According to ML-DD-RSH-CAM, a S monovacancy (VS) in KCuPdS5 in P2_1/m, no. 11 (remark: further charges may be stable) has a (0/1-) CTL above the VBM of 2.1 eV.
At the ML-RPBE level, LaSr6Zn4(11-20) in P-6m2, no. 187 shows a ΔE_OH* (RPBE) of -2.2 eV.
According to ML-DFT-r2SCAN, YW7Cl24(311) in Fm-3m, no. 225 has a surface formation energy of 0.3 J/m2.
At the ML-r2SCAN+rVV10 level, amorphous Hf48Ba24Co19Zr9 oxide (remark: a learned potential made the glass) shows a modulus of elasticity in tension of 90 GPa.